These calculated values have been blurred a little, so none is exact

Formula & Symmetry & System & Method & Remark & Result \\
\hline
bixbyite indium(III) oxide & Ia-3 & defect pair of substitutional W on the In site and a vacant In site (W_In–Va_In) & approximate HSE06 & - & E_b for Fermi level in the middle of the gap (energy cost of separating the pair) 1.6 eV \\
β-Ga2O3 & C2/m & F on O's site next to Li on Ga's site & approximate HSE06 & - & E_b for neutral defects (energy cost of separating the pair) 3.81 eV \\
baddeleyite (zirconium dioxide) & - & defect pair of substitutional Nb on the Zr site and substitutional Y on the Zr site (Nb_Zr–Y_Zr) & approximate HSE06 & - & E_b for neutral defects (energy cost of separating the pair) 3.79 eV \\
3C-silicon carbide & F-43m & diffusion of Si-site O via Si vacancies, charge state -2, unpaired electrons: 2 & approximate r2SCAN & If the spin changes on the way, to 0 unpaired electrons, the barrier in r2SCAN could be as low as 6.79 eV; If the spin changes on the way, to 0 unpaired electrons, the barrier in HSE06 could be as low as 6.85 eV; In r2SCAN, in the smaller cell, this record's own spin lies at only 7.41 eV at the highest saddle of the path with 0 unpaired electrons & three-dimensional migration energy 8.38 eV \\
orthorhombic yttrium fluoride & Pnma & Ga_i diffusion, charge state +1 & approximate HSE06 & - & E_mig along [0 1 0] 0.87 eV \\
zinc-blende SiGe & F-43m & vacancy of Si next to interstitial H, an ordered alloy & approximate HSE06 & - & E_b for Va_Si^{1-} + H_i^{1+} → (Va_Si–H_i)^{0} (energy cost of separating the pair) 2.13 eV \\
cubic yttria & Ia-3 & defect pair of a vacant Y site and H at an interstitial site (Va_Y–H_i) & approximate HSE06 & - & E_b for Fermi level in the middle of the gap (energy cost of separating the pair) 1.78 eV \\
wurtzite aluminum nitride & P6_3mc & defect pair of substitutional Hf on the Al site and substitutional Si on the Al site (Hf_Al–Si_Al) & approximate HSE06 & - & E_b for Hf_Al^{1+} + Si_Al^{1+} → (Hf_Al–Si_Al)^{2+} (energy cost of separating the pair) -0.28 eV \\
zincblende boron nitride & - & defect pair of substitutional Mg on the B site and a vacant N site (Mg_B–Va_N) & approximate HSE06 & v_N can rearrange into a lower defect & E_b for Mg_B^{0} + Va_N^{2+} → (Mg_B–Va_N)^{2+} (energy cost of separating the pair) 4.03 eV \\
IGZO & P2/m & defect pair of substitutional Al on the Ga site and F at an interstitial site (Al_Ga–F_i), ordered alloy & approximate HSE06 & Al_Ga–F_i can rearrange into a lower defect; F_i can rearrange into a lower defect & E_b for neutral defects (energy cost of separating the pair) 0.15 eV \\
sinoite (disilicon dinitride oxide) & - & defect pair of N on the O site and a vacant O site (N_O–Va_O) & approximate HSE06 & - & ε(0/1−) − E_v 2.26 eV \\
HfZrO4 & Pc & Si on Hf's site next to a vacancy of Zr, an ordered alloy & approximate HSE06 & Si_Hf–v_Zr(0) can rearrange into a lower defect; the host may rearrange around Si_Hf–v_Zr(0); Si_Hf–v_Zr can rearrange into a lower defect; v_Zr(0) can rearrange into a lower defect; the host may rearrange around v_Zr(0); v_Zr can rearrange into a lower defect & E_b for neutral defects (energy cost of separating the pair) 0.51 eV \\